ML estimates for known or invented materials

* monoclinic La2 N7 P3 (No. 15), La interstitial (La_i): ML-r2SCAN with HSE06 band edges (remark: further charges may be stable) transition level ε(0/+) measured from the VBM 3.26 eV
* monoclinic ordered Rb0.5K1.5CdSn (No. 6), vacant Cd site (Va_Cd): ML-r2SCAN with HSE06 band edges (remark: further charges may be stable) transition level ε(0/+) measured from the VBM 0.21 eV
* wurtz-stannite Cu2CdSiS4, substitutional Ni on the Cu site (Ni_Cu): ML-r2SCAN with HSE06 band edges (remark: further charges may be stable) transition level ε(0/+) measured from the VBM 0.73 eV
* monoclinic B3 Ge1 O6 (No. 14), substitutional Sb on the Ge site (Sb_Ge): ML-r2SCAN with HSE06 band edges (remark: further charges may be stable) transition level ε(0/+) measured from the VBM 3.22 eV
* rhombohedral Ge3 S12 Y4 (No. 161), substitutional vanadium on the S site: ML-HSE06 (remark: further charges may be stable) transition level ε(0/+) measured from the VBM 1.78 eV
* AgKSe4SnZn (#82), zinc-on-potassium antisite defect: ML-HSE06 (remark: further charges may be stable) transition level ε(0/+) measured from the VBM 1.15 eV
* cubic ordered GaAs0.75P0.25 (No. 215), substitutional Si on the Ga site (Si_Ga): ML-HSE06 (remark: further charges may be stable) transition level ε(0/+) measured from the VBM 1.66 eV
* La2SnS5 (Pbam), Sb on Sn's site: ML-r2SCAN with HSE06 band edges (remark: further charges may be stable) transition level ε(0/+) measured from the VBM 0.38 eV
* cation-ordered wurtzite Zn3WN4, N interstitial (N_i): ML-r2SCAN with HSE06 band edges (remark: further charges may be stable) transition level ε(0/+) measured from the VBM 1.41 eV
* Te (P3121), interstitial H: ML-r2SCAN+rVV10 with HSE06 band edges (remark: further charges may be stable) transition level ε(0/+) measured from the VBM 0.53 eV
* monoclinic ordered ZnSiAs1.5P0.5 (No. 5), substitutional Er on the Zn site (Er_Zn): ML-HSE06 (remark: further charges may be stable; 4f levels left out) transition level ε(0/+) measured from the VBM 1.66 eV
* pyrite-type SiN2, substitutional P on the N site (P_N): ML-HSE06 (remark: further charges may be stable) transition level ε(0/+) measured from the VBM 0.62 eV
* monoclinic Se2 Sr1 Te1 (No. 6), substitutional O on the Se site (O_Se): ML-r2SCAN+rVV10 with HSE06 band edges (remark: further charges may be stable) transition level ε(0/+) measured from the VBM 0.08 eV
* triclinic Li1 Na1 Nb1 O6 V1 (No. 2), substitutional F on the O site (F_O): ML-r2SCAN with HSE06 band edges (remark: further charges may be stable) transition level ε(0/+) measured from the VBM 3.40 eV
* Sc2GeSe4 (Fd-3m), Se on Ge's site: ML-r2SCAN+rVV10 with HSE06 band edges (remark: further charges may be stable) transition level ε(0/+) measured from the VBM 0.06 eV
* cubic cadmium telluride (No. 216), substitutional Tb on the Cd site (Tb_Cd): ML-r2SCAN+rVV10 with HSE06 band edges (remark: further charges may be stable; 4f levels left out) transition level ε(0/+) measured from the VBM 1.58 eV
* monoclinic Ba2 O7 Si2 Zn1 (No. 15), substitutional Mn on the Zn site (Mn_Zn): ML-r2SCAN with HSE06 band edges (remark: further charges may be stable) transition level ε(0/+) measured from the VBM 2.10 eV
* orthorhombic Cu1 Mg1 P1 (No. 62), substitutional Zn on the Cu site (Zn_Cu): ML-r2SCAN with HSE06 band edges (remark: further charges may be stable) transition level ε(0/+) measured from the VBM 0.46 eV
* monoclinic zinc diphosphide (No. 14), substitutional As on the P site (As_P): ML-DD-RSH-CAM (remark: further charges may be stable) transition level ε(0/+) measured from the VBM 0.01 eV
* orthorhombic K3 Nb1 Se4 (No. 62), substitutional F on the Se site (F_Se): ML-r2SCAN+rVV10 with HSE06 band edges (remark: further charges may be stable) transition level ε(0/+) measured from the VBM 1.78 eV
* cubic Au3 Nb1 Te4 (No. 215), substitutional Sc on the Au site (Sc_Au): ML-HSE06 (remark: further charges may be stable) transition level ε(0/+) measured from the VBM 0.75 eV
* rhombohedral Ba6 Nb4 O18 Sn1 (No. 166), substitutional N on the O site (N_O): ML-r2SCAN with HSE06 band edges (remark: further charges may be stable) transition level ε(0/+) measured from the VBM 1.42 eV
* GaSbO4 (P2/c), interstitial Sb: ML-r2SCAN with HSE06 band edges (remark: further charges may be stable) transition level ε(0/+) measured from the VBM 3.44 eV
* CoSb2-type iridium pernitride, Ir interstitial (Ir_i): ML-DD-RSH-CAM (remark: further charges may be stable) transition level ε(0/+) measured from the VBM 1.00 eV